ML estimates for possibly hypothetical materials (not first-principles results):

* crystalline MoCaN2/a-Al2O3 gate stack: ML-r2SCAN (remark: a learned potential made the glass) ideal work of separation with unrelaxed surfaces 1.9 J m-2
* Lu3Al/a-Al2O3 gate stack, with 7 interfacial O atoms per nm²: ML-r2SCAN (remark: a learned potential made the glass) ideal work of separation with unrelaxed surfaces 3.2 J m-2
* In3Hf/a-Al2O3 gate stack: ML-r2SCAN (remark: a learned potential made the glass) ideal work of separation with unrelaxed surfaces 0.6 J m-2
* TlZr/a-SiO2 gate stack: ML-r2SCAN (remark: a learned potential made the glass) ideal work of separation with unrelaxed surfaces 0.3 J m-2
* Rh3Mn on amorphous ZrO2: ML-r2SCAN (remark: a learned potential made the glass) ideal work of separation with unrelaxed surfaces 1.9 J m-2
* TaRu/a-ZrO2 gate stack: ML-r2SCAN (remark: a learned potential made the glass) ideal work of separation with unrelaxed surfaces 3.3 J m-2
* crystalline Hf/a-HfSiO4 gate stack, with 4.5 interfacial O atoms per nm²: ML-r2SCAN (remark: a learned potential made the glass) ideal work of separation with unrelaxed surfaces 2.3 J m-2
* crystalline TaWN2 on amorphous HfO2: ML-r2SCAN (remark: a learned potential made the glass) ideal work of separation with unrelaxed surfaces 1.4 J m-2
* NiRu/a-ZrO2 gate stack, with 4.5 interfacial O atoms per nm²: ML-r2SCAN (remark: a learned potential made the glass) ideal work of separation with unrelaxed surfaces 2.5 J m-2
* crystalline LaWC2 on amorphous HfO2 with 2 O/nm² between them: ML-r2SCAN (remark: a learned potential made the glass) ideal work of separation with unrelaxed surfaces 3.1 J m-2
* crystalline Ti3HfC4 on amorphous ZrO2: ML-r2SCAN (remark: a learned potential made the glass) ideal work of separation with unrelaxed surfaces 2.0 J m-2
* crystalline HfWN2/a-Al2O3 gate stack, with 7 interfacial O atoms per nm²: ML-r2SCAN (remark: a learned potential made the glass) ideal work of separation with unrelaxed surfaces 3.9 J m-2
* crystalline Pt3Au/a-HfSiO4 gate stack: ML-r2SCAN (remark: a learned potential made the glass) ideal work of separation with unrelaxed surfaces 0.6 J m-2
* SnTi/a-Al2O3 gate stack, with 4.5 interfacial O atoms per nm²: ML-r2SCAN (remark: a learned potential made the glass) ideal work of separation with unrelaxed surfaces 2.2 J m-2
* LuNi/a-Al2O3 gate stack: ML-r2SCAN (remark: a learned potential made the glass) ideal work of separation with unrelaxed surfaces 3.0 J m-2
* crystalline Ir3Zn on amorphous Al2O3 with 2 O/nm² between them: ML-r2SCAN (remark: a learned potential made the glass) ideal work of separation with unrelaxed surfaces 1.5 J m-2
* LuBe/a-HfSiO4 gate stack: ML-r2SCAN (remark: a learned potential made the glass) ideal work of separation with unrelaxed surfaces 3.0 J m-2
* IrBa/a-Al2O3 gate stack: ML-r2SCAN (remark: a learned potential made the glass) ideal work of separation with unrelaxed surfaces 1.7 J m-2
* W3Al on amorphous HfO2: ML-r2SCAN (remark: a learned potential made the glass) ideal work of separation with unrelaxed surfaces 2.6 J m-2
* Cu3Co on amorphous ZrO2 with 4.5 O/nm² between them: ML-r2SCAN (remark: a learned potential made the glass) ideal work of separation with unrelaxed surfaces 2.6 J m-2
* IrSb/a-ZrO2 gate stack: ML-r2SCAN (remark: a learned potential made the glass) ideal work of separation with unrelaxed surfaces 0.2 J m-2
* crystalline Zr3TaN4/a-HfO2 gate stack, with 2 interfacial O atoms per nm²: ML-r2SCAN (remark: a learned potential made the glass) ideal work of separation with unrelaxed surfaces 3.9 J m-2
* largely disordered Al3Be on amorphous ZrO2: ML-r2SCAN (remark: a learned potential made the glass) ideal work of separation with unrelaxed surfaces 2.4 J m-2
* crystalline Lu/a-Al2O3 gate stack: ML-r2SCAN (remark: a learned potential made the glass) ideal work of separation with unrelaxed surfaces 4.8 J m-2
* largely disordered Al3Lu on amorphous ZrO2: ML-r2SCAN (remark: a learned potential made the glass) ideal work of separation with unrelaxed surfaces 2.9 J m-2
* Ca3Sc on amorphous Al2O3: ML-r2SCAN (remark: a learned potential made the glass) ideal work of separation with unrelaxed surfaces 3.2 J m-2
* crystalline AlV/a-ZrO2 gate stack: ML-r2SCAN (remark: a learned potential made the glass) ideal work of separation with unrelaxed surfaces 2.8 J m-2
* crystalline Nb3MoN4/a-HfSiO4 gate stack, with 2 interfacial O atoms per nm²: ML-r2SCAN (remark: a learned potential made the glass) ideal work of separation with unrelaxed surfaces 2.4 J m-2
* Hf3Sr on amorphous Al2O3 with 7 O/nm² between them: ML-r2SCAN (remark: a learned potential made the glass) ideal work of separation with unrelaxed surfaces 2.3 J m-2
* crystalline ScZrN2 on amorphous HfO2 with 7 O/nm² between them: ML-r2SCAN (remark: a learned potential made the glass) ideal work of separation with unrelaxed surfaces 3.7 J m-2
* crystalline TcW/a-ZrO2 gate stack: ML-r2SCAN (remark: a learned potential made the glass) ideal work of separation with unrelaxed surfaces 2.9 J m-2
* crystalline Zr/a-Al2O3 gate stack: ML-r2SCAN (remark: a learned potential made the glass) ideal work of separation with unrelaxed surfaces 4.0 J m-2